These calculated values have been blurred a little, so none is exact.

Applied to diffusion of the Sn_Zn-V_Zn complex in ZnO (q=0), approximate HSE06 gives the maximum E_saddle among steps that move the dopant as about 1.4 eV.
Here the maximum E_saddle among steps that move the dopant for Ga migration by the vacancy mechanism in Y2O3 (Ia-3, bixbyite, on Y's site, paired with a vacancy of Y, charge -3) is given by approximate HSE06 as 1.84 eV.
Modelling Hf migration by the vacancy mechanism in Sc2O3 (Ia-3, bixbyite, on Sc's site, paired with a vacancy of Sc, charge -2) with approximate HSE06, one finds that the maximum E_saddle among steps that move the dopant is 3.54 eV.
Within the approximate r2SCAN approximation, the maximum E_saddle among steps that move the dopant for diffusion of the N_O-V_O complex in α-quartz GeO2 (q=-1) (remark: At the highest saddle the closed shell isn't the lowest electronic state) takes the value 2.9 eV.
For Sc migration by the vacancy mechanism in YOF (R-3m, rhombohedral, on Y's site, paired with a vacancy of Y, charge -3), the maximum E_saddle among steps that move the dopant at the approximate HSE06 level of theory is 2.8 eV.
As for diffusion of the N_Si-V_Si complex in Si (q=0, unpaired electrons: 1) (remark: The program warned of excitonic_instability at the lowest form or on the highest hop, so an electronic state may not be the lowest), the maximum E_saddle among steps that move the dopant with approximate HSE06 comes out at 3.6 eV.
Question: For Ca migration by the vacancy mechanism in InP (F-43m, zinc-blende, on In's site, paired with a vacancy of In, charge -4) (remark: The guest and the vacancy have formal charges of one sign, so they may repel, and be kept together only by the definition), what is the maximum E_saddle among steps that move the dopant in approximate r2SCAN? Answer: about 0.42 eV.
The approximate HSE06 functional places the maximum E_saddle among steps that move the dopant for Cl migration by the vacancy mechanism in ZnTe (F-43m, zinc-blende, on Te's site, paired with a vacancy of Te, charge +3) (remark: The guest and the vacancy have formal charges of one sign, so they may repel, and be kept together only by the definition; The lowest form's or the saddle's largest moves, in the smaller cell and then in HSE06, add up to over 0.8 Å, so HSE06's value is less sure) at 1.07 eV.
Estimated maximum E_saddle among steps that move the dopant for Cl migration by the vacancy mechanism in GeO2 (P42/mnm, rutile, on O's site, paired with a vacancy of O, charge +1) (approximate HSE06): about 3.30 eV.
The entry for diffusion of the Zn_Al-V_Al complex in AlAs (q=-4) (remark: The guest and the vacancy have formal charges of one sign, so they may repel, and be kept together only by the definition) records the approximate HSE06 maximum E_saddle among steps that move the dopant as 1.1 eV.
Using approximate r2SCAN, we find that the maximum E_saddle among steps that move the dopant for diffusion of the P_Si-V_Si complex in fluorite-type CoSi2 is about 2.49 eV.
Here the maximum E_saddle among steps that move the dopant for N migration by the vacancy mechanism in BeO (P63mc, wurtzite, on O's site, paired with a vacancy of O, charge +1) is given by approximate HSE06 as about 2.20 eV.
With approximate r2SCAN, the maximum E_saddle among steps that move the dopant for diffusion of the Zn_Co-V_Co complex in fluorite-type CoSi2 is about 2.28 eV.
For diffusion of the Sb_Si-V_Si complex in 4H-SiC (q=-2, unpaired electrons: 1), the maximum E_saddle among steps that move the dopant at the approximate HSE06 level of theory is about 1.90 eV.
The table lists the approximate HSE06 maximum E_saddle among steps that move the dopant for diffusion of the Nb_Ge-V_Ge complex in rutile GeO2 (q=-3) as about 3.3 eV.
